Estimates from a network trained on simulations for known or invented materials:

Crystal	Space group	Theory	Imaginary part of the interband dielectric function at 5 eV
CaTaTi4	Cmmm	ML-DFT (r2SCAN)	6.36
intermetallic Sc5Cu4Au	P4/mmm, No. 123	ML-DFT (r2SCAN)	8.42
ScZrSe4 (scandium zirconium selenide)	F-43m, No. 216	ML-DFT (r2SCAN)	7.13
La2Sr2SiGe	P3m1, No. 156	ML-r²SCAN+rVV10	5.41